Machine-learning estimates, not calculations

At the ML-r²SCAN+rVV10 level, the MgAu(110)/SrTe(100) interface (remark: this method failed a lab check: work of separation) shows a work of separation W_sep of 0.85 J/m2. At the ML-r²SCAN+rVV10 level, Re(0001) on S-ended Ti2SC(0001) (211 MAX structure) (remark: this method has passed no lab check, and failed one on pairs that react) shows a work of separation W_sep of 2.73 J/m2. At the ML-r²SCAN+rVV10 level, Pm-3m MgAu(110) on P4/nmm BaHBr(001) (remark: this method failed a lab check: work of separation) shows a work of separation W_sep of 0.38 J/m2. According to ML-r²SCAN+rVV10, the Ag(111)/NbPd₃(101) interface has a work of separation W_sep of 2.85 J/m2. According to ML-r²SCAN+rVV10, Pnnm PtGe2(101) on P-62m NaO(10-10) (remark: this method failed a lab check: work of separation) has a work of separation W_sep of 1.16 J/m2. At the ML-r²SCAN+rVV10 level, I4/mcm KInTe2(211) on P42/mnm MgF2(110) shows a work of separation W_sep of 0.51 J/m2. According to ML-r²SCAN+rVV10, Fm-3m LaTe(100) on P-1 Fe3Al2Si3(001) (remark: this method failed a lab check: work of separation) has a work of separation W_sep of 1.92 J/m2. According to ML-r²SCAN+rVV10, the TiRu(111)/Tm(10-10) interface has a work of separation W_sep of 3.99 J/m2. At the ML-r²SCAN+rVV10 level, the Sb₂Te(0001)/Pd₃Sn(111) interface shows a work of separation W_sep of 1.29 J/m2. According to ML-r²SCAN+rVV10, the K₂Te(110)/AlP(110) interface has a work of separation W_sep of 0.61 J/m2. According to ML-r²SCAN+rVV10, P63/mmc Ti(0001) on P63/mmc Sr(0001) has a work of separation W_sep of 1.92 J/m2. According to ML-r²SCAN+rVV10, the Mo(110)/HfTe₂(0001) interface has a work of separation W_sep of 1.47 J/m2. At the ML-r²SCAN+rVV10 level, Pm-3m VIr3(111) on Pm-3m YMg(111) shows a work of separation W_sep of 3.5 J/m2. According to ML-r²SCAN+rVV10, the MoC(10-10)/PdAs₂(111) interface has a work of separation W_sep of 2.5 J/m2. According to ML-r²SCAN+rVV10, the Nb₃Si(110)/ScSi(001) interface has a work of separation W_sep of 3.57 J/m2. According to ML-r²SCAN+rVV10, Pm-3m LaPd3(100) on Pmmn Cu3Sn(001) has a work of separation W_sep of 2.83 J/m2. At the ML-r²SCAN+rVV10 level, P63/mmc Pt2B(0001) on R-3m Ba3V2O8(0001) (remark: this method failed a lab check: work of separation) shows a work of separation W_sep of 0.59 J/m2. According to ML-r²SCAN+rVV10, Im-3m Mo(110) on P3121 B2O3(01-11) (remark: this method failed a lab check: work of separation) has a work of separation W_sep of 0.77 J/m2. At the ML-r²SCAN+rVV10 level, the Nb₅N₆(10-10)/BiOF(001) interface (remark: this method failed a lab check: work of separation) shows a work of separation W_sep of 1.64 J/m2. At the ML-r²SCAN+rVV10 level, the Cu₂CdGeTe₄(001)/CdSiAs₂(101) interface shows a work of separation W_sep of 0.56 J/m2. At the ML-r²SCAN+rVV10 level, the PtTe(0001)/monoclinic Al₂O₃(100) interface (remark: this method failed a lab check: work of separation) shows a work of separation W_sep of 0.32 J/m2. According to ML-r²SCAN+rVV10, the YZn(110)/Fe₂O₃(10-11) interface (remark: this method failed a lab check: work of separation) has a work of separation W_sep of 3.43 J/m2. According to ML-r²SCAN+rVV10, the Mo₂N(100)/hexagonal NbN(10-12) interface has a work of separation W_sep of 3.67 J/m2. According to ML-r²SCAN+rVV10, the trigonal La₂O₃(0001)/4H SiC(0001)B interface has a work of separation W_sep of 1.97 J/m2.